Within ML-hybrid DFT (HSE06), Li2(O2)Cl (C2/m) is found to have a predicted energy band gap of 2.77 eV.

Within ML-r²SCAN with HSE06 band edges, Ni2In3 on β-Ga2O3(001) (remark: this method failed a lab check) is found to have a ΦBn of 0.96 eV.

Rb6ICl5 (C2/m) was studied in ML-r²SCAN+rVV10 (remark: without LO-TO splitting), where its highest optical phonon frequency at Γ equals 162 cm^-1.

Within ML-DFT (r2SCAN), SrLa4N5 (P-31c) is found to have a predicted energy band gap of 0.00 eV.

Hf2Zr3V5N3O2 (R-3m) was studied in ML-DFT (r2SCAN), where its bulk modulus B equals 206 GPa.

Within ML-r²SCAN+rVV10, the Ni (111)/1L WS2 contact is found to have an energy per unit area to separate the interface into unrelaxed slabs of 1.23 J m-2.

V3MnRu2 (P4/mmm) was studied in ML-DFT (r2SCAN), where its αV/3 at 300 K equals 8.4 ppm/K.

RbClO4 (rubidium perchlorate) (Pnma) was studied in ML-DFT (r2SCAN) (remark: without LO-TO splitting), where its highest optical phonon frequency at Γ equals 1186 cm^-1.

SnGeF6 (Fm-3m) was studied in ML-DFT (r2SCAN), where its electron effective mass m* equals 0.68 m₀.

Within ML-r²SCAN+U, MnW2RuO8 (Cmmm) is found to have a free-carrier plasma frequency of 1.40 eV.

ZnO–Ga2O3–MgO–HfO2 glass (36.7 mol% ZnO, 18.3 mol% Ga2O3, 23.7 mol% MgO, 21.3 mol% HfO2) was studied in ML-r²SCAN+rVV10 (remark: a learned potential made the glass), where its mass density equals 5.91 g/cc.

Hg5ZrTi4O15 (Pmc21) was studied in ML-r²SCAN+rVV10, where its predicted energy band gap equals 1.74 eV.